These notes report only estimates from a machine-learned model of what the named methods would give, not calculations or measurements. Some random noise has been added.

Here the binding energy (positive if they attract) (between neutral defects) for an antimony–zinc defect pair (Sb_N–Znᵢ) in wurtzite AlN (No. 186) is given by surrogate hybrid DFT (HSE06) as 0.72 eV.
For the E$_{bind}$ (positive means attraction) for neutral defects of the Sb$_\text{O}$-Si$_\text{O}$ complex in rutile germanium dioxide (P4$_2$/mnm), surrogate hybrid DFT (HSE06) yields -1.58 eV.
We report the surrogate hybrid DFT (HSE06) E_b for neutral pair from neutral constituents (positive means attraction) for a nearest-neighbor Hf_i–S_As pair in zinc-blende gallium arsenide (F-43m, cubic) as 0.0 eV.
The surrogate hybrid DFT (HSE06) number for the neutral complex binding energy of C on the Se sublattice paired with the Zn_W substitutional defect at nearest-neighbour distance in WSe2 monolayer is about 1.3 eV.
For the binding energy (drop in energy from two distant neutral defects to one neutral pair) of the Br_Se substitutional defect paired with H substituting for Se at nearest-neighbour distance in MoSe2 monolayer, surrogate hybrid DFT (HSE06) yields about 1.5 eV.
For the binding energy of the complex (energy cost of separating the pair) for neutral pair from neutral constituents of a pair made of a silver atom occupying a boron lattice site and nitrogen at an interstitial site in cubic BAs, surrogate hybrid DFT (HSE06) yields 0.8 eV.
Here the E$_{b}$ (energy cost of separating the pair) for neutral defects for C on B's site next to interstitial Ni in BN (F-43m) is given by surrogate hybrid DFT (HSE06) as about 2.3 eV.
Surrogate hybrid DFT (HSE06) E_bind for neutral defects (energy cost of separating the pair) for the Sb–Au complex (Sb_Ti–Au_i) in rutile titanium dioxide (P42/mnm): 1.4 eV.
If surrogate hybrid DFT (HSE06) is used for a substitutional Au impurity at the In site adjacent to a substitutional Ge impurity at the In site in indium(III) phosphide (InP), the resulting binding energy E_b (neutral defects, positive means attraction) is 0.9 eV.
With surrogate hybrid DFT (HSE06), the binding energy (positive if they attract) (between neutral defects) for a nearest-neighbor Cr$_{\mathrm{i}}$–Nb$_{\mathrm{i}}$ pair in tetragonal germanium(IV) oxide is 0.6 eV.
System: a titanium–zirconium defect pair (Ti_i–Zr_Ga) in ZnGaInO4 (P2/m, alloy in an ordered configuration); functional: surrogate hybrid DFT (HSE06); pair binding energy (neutral defects, > 0 is attractive): -0.5 eV.
With exchange and correlation described by surrogate hybrid DFT (HSE06), the binding energy of the complex (positive = bound) for neutral pair from neutral constituents for the (Ca<sub>Sr</sub>–Mo<sub>i</sub>) defect complex in tetragonal SrTiO<sub>3</sub> (I4/mcm) is about 1.9 eV.
Evaluating the binding energy for neutral defects (isolated defects minus complex) for Sb on O's site next to Si on Ge's site in alpha-quartz GeO2 (P3121) with surrogate hybrid DFT (HSE06) gives -1.16 eV.
